Estimates, from a fitted model

At 300 K, Ta0.64Zr0.36 has an ML-estimated elastic constant C44 of 6.7 GPa.